Crystal  Symmetry  Method  ε_inf
barium hydroxide chloride  P4/n  ML-hybrid DFT (HSE06)  2.83